These calculated values have been blurred a little, so none is exact.

This section concerns Sb₂Te₂Se(0001) grown on SiO₂(001) [P4₁2₁2], whose conduction offset (film less substrate) in approximate r2SCAN+rVV10 with HSE06 band edges is -3.73 eV.
Evaluating the energy relative to the main interface site (in place of Si, in the second atomic layer of Si0.5Ge0.5) for B replacing Ge or Si at the interface between Si₀.₅Ge₀.₅ and the Si(110) substrate (sheet concentration of 1.19×10¹⁴ atoms/cm²) (remark: the alloy is an ordered stand-in) with approximate r2SCAN gives 0.0 eV.
The partition energy (inside In0.5Ga0.5P less inside GaAs) that approximate r2SCAN assigns to As- or P-site Sb at the In₀.₅Ga₀.₅P-on-GaAs(001) interface (sheet concentration of 1.56×10¹⁴ atoms/cm²) is about 0.2 eV.
What does approximate r2SCAN give for the transition level above valence band (+1/0) of the lanthanum-scandium pair (La_Zr–Sc_Hf) in HfZrO₄ (HZO) (Pc, atomically ordered alloy) (remark: the host may rearrange around La_Zr–Sc_Hf(+1))? 0.2 eV.
For Hf on Si's site next to Si on N's site in β-Si3N4 (P63/m), we find the approximate HSE06 metastable transition level below conduction band (+2/+1) to be about 4.33 eV.
If you need the segregation energy (from the interior of InP) for As- or P-site N at the In₀.₅Al₀.₅As-on-InP(001) interface (sheet concentration of 0.72×10¹⁴ atoms/cm²), approximate r2SCAN gives about -0.42 eV.
Result for MgO(100) grown on Bi₂Se₃O₁₀(111̄), approximate r2SCAN+rVV10 with HSE06 band edges level, valence offset (film less substrate): about 0.91 eV.
For reference, the approximate HSE06 + SOC hole barrier from the first layer into the second for the Zn₀.₁₂₅Cd₀.₈₇₅Se₀.₈₇₅Te₀.₁₂₅/In₀.₁₈₇₅Al₀.₈₁₂₅P₀.₀₆₂₅Sb₀.₉₃₇₅ heterojunction, (110) orientation, at the in-plane lattice constant of GaSb is -1.19 eV.
Method: approximate HSE06; property: segregation energy (from the interior of Si0.75Ge0.25); structure: Sb substituting for Ge or Si at the Si/Si₀.₇₅Ge₀.₂₅(001) interface (sheet concentration of 1.66×10¹⁴ atoms/cm²) (remark: the alloy is an ordered stand-in); value: 0.0 eV.
If you need the binding energy (positive if they attract) (between neutral defects) for the nitrogen-silicon pair (N_P–Si_In) in zinc-blende indium phosphide, approximate HSE06 gives about -0.5 eV.
If you need the segregation energy at the deepest site for Pt with Sb in solid solution (900 K), approximate r2SCAN gives -1.03 eV.
Modelling the strontium-tungsten pair (Sr_Hf–W_Hf) in HfZrO₄ (HZO) (Pc, atomically ordered alloy) with approximate r2SCAN, one finds that the metastable transition level above valence band (+1/0) is 0.1 eV.
Method: approximate HSE06; property: top of the highest hop in which the guest moves; structure: Cl migration by the vacancy mechanism in ZnS (F-43m, zinc-blende, on S's site, paired with a vacancy of S, charge +3) (remark: The guest and the vacancy have formal charges of one sign, so they may repel, and be kept together only by the definition); value: about 0.89 eV.
